Properties predicted by machine learning for real and hypothetical materials

[ML-DFT (r2SCAN)] Zr3Ti2Au3 (space group P6_3/mcm, #193), neutral vacant Au site, Au-rich: defect formation energy = 3.02 eV
[ML-r2SCAN+rVV10] two-layer BiBr3 (remark: this method failed a lab check): work of separation W_sep = 0.179 J/m²
[ML-r2SCAN+rVV10] CuCdSbTe3(0001) surface (space group R3m, #160): surface energy = 0.32 J/m²
[ML-DFT (r2SCAN)] NaTaTeS (space group P6_3mc, #186): electron effective mass = 0.49 m₀
[ML-hybrid DFT (HSE06)] Mg4Sn5O14 (space group P-1): high-frequency dielectric constant ε_∞ = 3.44
[ML-r2SCAN+rVV10 with HSE06 band edges] ZnAl2Se4(100)/MgNb2O6(100) heterostructure: band offset VBM(ZnAl2Se4) − VBM(MgNb2O6) = -0.88 eV
[ML-DFT (r2SCAN)] Na5KGa2F12 (space group R3, #146): predicted E_g = 6.97 eV
[ML-DFT (r2SCAN)] glassy zirconium hafnium aluminum oxide (Hf/(Zr+Hf+Al) = 0.3, Al/(Zr+Hf+Al) = 0.08) (remark: a learned potential made the glass): ε_s = 21.4